Machine-learning estimates, not calculations

With estimated HSE06, we obtain for the Hf_Zn-Si_Zn pair in wurtzite ZnO [P63mc] (remark: shallow levels aren't counted) a +4/+3 ionization level above the VBM of 2.14 eV.

Calculations on a single Sr atom replacing Sn paired with one Te atom in place of a host O atom at nearest-neighbour distance in α-SnO [P4/nmm] with ML-HSE06 (remark: shallow levels aren't counted) yield a position of the +1/0 level above the VBM of 0.22 eV.